Estimated by a model fitted to DFT

Within ML-predicted r²SCAN+rVV10, Pm-3m SrHg(100) on Fd-3m ZnAl2O4(110) (remark: this method failed a lab check: work of separation) is found to have a W_sep of 1.45 J m-2.
the Ta2Si(101) (I4/mcm)/GaF3(01-12) (R-3c) interface was studied in ML-predicted r²SCAN+rVV10 (remark: this method failed a lab check: work of separation), where its W_sep equals 1.33 J m-2.
the YCu5(0001) (P6/mmm)/NbB(001) (Cmcm) interface was studied in ML-predicted r²SCAN+rVV10, where its W_sep equals 3.6 J m-2.
Within ML-predicted r²SCAN+rVV10, the BaSnO3(110) (Pm-3m)/BaMgF4(010) (Cmc21) interface is found to have a W_sep of 1 J m-2.
the NbPd3(001) (I4/mmm)/BN(0001) (P63/mmc) interface was studied in ML-predicted r²SCAN+rVV10 (remark: this method failed a lab check: work of separation), where its W_sep equals 0.69 J m-2.
Within ML-predicted r²SCAN+rVV10, the ScPt(110) (Pm-3m)/HfRu(110) (Pm-3m) interface is found to have a W_sep of 4.08 J m-2.
Within ML-predicted r²SCAN+rVV10, the Y3Ge5(001) (Fdd2)/YPd3(100) (Pm-3m) interface is found to have a W_sep of 3.88 J m-2.
the CoAl(110)–SrHfO3(001) (orthorhombic perovskite type) interface was studied in ML-predicted r²SCAN+rVV10 (remark: this method failed a lab check: a work of adhesion's change between two substrates), where its W_sep equals 1.43 J m-2.
Within ML-predicted r²SCAN+rVV10, the NiB(111) (Cmcm)/Ti6Ge5(110) (Ibam) interface is found to have a W_sep of 3.3 J m-2.
Within ML-predicted r²SCAN+rVV10, the MoO2(001) (P42/mnm)/Cu3Au(100) (Pm-3m) interface is found to have a W_sep of 1.81 J m-2.
Pm-3n Mo3Si(110) on Fd-3m C(110) was studied in ML-predicted r²SCAN+rVV10 (remark: this method failed a lab check: work of separation), where its W_sep equals 4.96 J m-2.
Within ML-predicted r²SCAN+rVV10, the Ge(100) (Fd-3m)/KLaS2(10-14) (R-3m) interface is found to have a W_sep of 0.65 J m-2.